Estimates, from a fitted model

For each compound: ML-estimated second-order elastic constant C44 [GPa]; ML-estimated elastic modulus [GPa]; ML-estimated Debye temperature θ_D [K]; ML-estimated volume per atom [Å³]
Al7 V3, 100, 222, 645, 14.8
Ti3.6Zr1.4Sn3, 56, 148, 324, 19.8
HfP0.92N0.08, 77, 216, 350, 17.2
ZnCoNi, 67, 167, 377, 11.8
Ag0.97Au0.03, 46, 86, 224, 17.1
Mo2 Ni1, 110, 287, 440, 13.9
F2, 1.7, 8.9, 157, 15.2
Cd0.1Ag0.9, 45, 80, 213, 17.4
CoMg(CO3)2, 52, 156, 620, 9.4
Er1 Ge1 Sn1 [No. 189], 45, 107, 257, 23
Mn2.19Sn1.81, 49, 113, 304, 17.8
Ba6 Lu2 O18 Te3, 64, 175, 400, 14.7
Si1 Zr3 [No. 194], 59, 164, 319, 20
Ga0.06V0.94, 45, 122, 418, 13.8
F5 Sb1, 10, 34.3, 234, 15.1
P1 Tm1, 50, 156, 345, 22
Ru1 Y1, 37, 119, 284, 19.6
Ba1 Br3 Li1, 14, 34.6, 192, 28
Mn0.98Ga1.98Al0.03S4, 36, 63, 308, 22
Eu2Co4Si3, 63, 152, 316, 15.8
B12 Te1, 160, 356, 944, 8.9
Cl3 Mn1 Rb1, 7.4, 29.6, 216, 27
Au0.8Rh1.2O3, 66, 160, 333, 11.5
SbP [R3m], 36, 74, 265, 24